## Y4ScZn2Co2P4 [P4/nmm]
ML-DFT (r2SCAN) results
plasmonic quality −ε1/ε2 at 633 nm: 0.00

## Pt$_2$NiIn [#123]
ML-DFT (r2SCAN) results
plasmonic quality −ε1/ε2 at 633 nm: 0.25

## Mg$_4$AlC$_2$Bi [#187]
ML-DFT (r2SCAN) results
plasmonic quality −ε1/ε2 at 633 nm: 0.08

## TaGa12Sn3 [Cmcm]
ML-DFT (r2SCAN) results
plasmonic quality −ε1/ε2 at 633 nm: 0.60